Output of a DFT surrogate for materials that may not exist (not first-principles results)

non-crystalline Ge8Sb15Te53Se24 by ML-r²SCAN+rVV10 (remark: a learned potential made the glass) -> modulus of elasticity in tension 18.9 GPa
non-crystalline (ZrO2)0.68(SiO2)0.32 by ML-r²SCAN+rVV10 (remark: a learned potential made the glass) -> modulus of elasticity in tension 110 GPa
amorphous As30La64Ge6 by ML-r²SCAN+rVV10 (remark: a learned potential made the glass) -> modulus of elasticity in tension 43.9 GPa
amorphous Zr52Y37Ta11 oxide by ML-r²SCAN+rVV10 (remark: a learned potential made the glass) -> modulus of elasticity in tension 127 GPa
non-crystalline (In2O3)0.233(SnO2)0.438(Ga2O3)0.137(ZnO)0.192 by ML-r²SCAN+rVV10 (remark: a learned potential made the glass) -> modulus of elasticity in tension 115 GPa
amorphous C57Al43 oxide by ML-r²SCAN+rVV10 (remark: a learned potential made the glass) -> modulus of elasticity in tension 63 GPa
amorphous Al82Nb18 oxide by ML-r²SCAN+rVV10 (remark: a learned potential made the glass) -> modulus of elasticity in tension 147 GPa
amorphous Sb3Se91S6 by ML-r²SCAN+rVV10 (remark: a learned potential made the glass) -> modulus of elasticity in tension 11.7 GPa
amorphous Te74Bi12W9Si5 oxide by ML-r²SCAN+rVV10 (remark: a learned potential made the glass) -> modulus of elasticity in tension 45.6 GPa
non-crystalline Ga28Te44Se28 by ML-r²SCAN+rVV10 (remark: a learned potential made the glass) -> modulus of elasticity in tension 24.6 GPa
a-Fe58Zr25Ta6Si11 by ML-DFT-r2SCAN (remark: a learned potential made the glass; the modulus is about 15% above a fully relaxed glass's) -> modulus of elasticity in tension 122 GPa
non-crystalline (In2O3)0.724(ZnO)0.155(WO3)0.121 by ML-r²SCAN+rVV10 (remark: a learned potential made the glass) -> modulus of elasticity in tension 102 GPa
non-crystalline Si27As11Se62 by ML-r²SCAN+rVV10 (remark: a learned potential made the glass) -> modulus of elasticity in tension 13.2 GPa
amorphous N61Sr30H9 at 2.571 g/cm³ by ML-r²SCAN+rVV10 (remark: a learned potential made the glass) -> modulus of elasticity in tension 91 GPa
amorphous N oxynitride with 39% N by ML-r²SCAN+rVV10 (remark: a learned potential made the glass) -> modulus of elasticity in tension 38.6 GPa
amorphous Zr76La19Hf5 oxide by ML-r²SCAN+rVV10 (remark: a learned potential made the glass) -> modulus of elasticity in tension 125 GPa